## ZnB2S4 (I-4, #82)
ML-DFT (r2SCAN) results
ZPVE: 68.2 meV atom⁻¹